Approximate values: calculated results with some random noise added.

Based on approximate r2SCAN, the interfacial segregation energy relative to bulk In0.5Ga0.5As for the In0.5Al0.5As/In0.5Ga0.5As(001) heterostructure with an interfacial As atom replaced by Sb (1.44×10¹⁴ cm⁻²) is estimated at about 0.0 eV.
Within the approximate r2SCAN (VASP, cutoff ev: 450, mesh ang: 32) approximation, the E_seg per defect for the Co Σ27(115) GB with Si segregated to the small-volume substitutional site takes the value -0.41 eV.
For a vertical SnSb2Te4/Sb2Te2Se heterostructure of monolayers (remark: this method failed a lab check: barrier for holes), the valence band discontinuity ΔEv (positive if higher in Sb2Te2Se) at the approximate r2SCAN+rVV10 with HSE06 band edges level of theory is about -0.14 eV.
In this work, the segregation energy E_seg from the bulk for a substitutional tin impurity at the amorphous-Ti0.50Si0.50-on-Si contact (sample 7, atomic plane 1, Si site 1, first shell of 3 Ti and 3 Si) at the approximate r2SCAN (VASP, relaxed, k points: 4, spin orbit: False) level is -0.2 eV.
Question: For a vertical WSeS/PtTeSe heterostructure of monolayers, what is the conduction band discontinuity ΔEc (positive if higher in WSeS) in approximate r2SCAN+rVV10 with HSE06 band edges? Answer: 0.66 eV.
As for a Cu(110)/CuInSe2(110) Schottky contact (remark: this method failed a lab check: a barrier's change between two metals on one substrate), the p-type Schottky barrier with approximate r2SCAN+rVV10 with HSE06 band edges comes out at about 1.57 eV.
In this work, the n-type Schottky barrier for Ba(110) deposited on SrHfO3(001) at the approximate r2SCAN+rVV10 with HSE06 band edges level is about 0.7 eV.
We consider the (N_O + F_i) complex in m-hafnium(IV) oxide (remark: N_O–F_i(+4) can rearrange into a lower defect; the host may rearrange around N_O–F_i(+4); N_O–F_i(+3) can rearrange into a lower defect; the host may rearrange around N_O–F_i(+3); N_O–F_i can rearrange into a lower defect), for which the approximate HSE06 E_CBM - E(3+/4+) is 4.24 eV.
The approximate PBE0 E(3−/2−) - E_VBM for the (C_O + Mg_Si) complex in α-quartz silicon(IV) oxide (P3_221, no. 154) (remark: C_O–Mg_Si(-3) may not be converged) is about 6.61 eV.
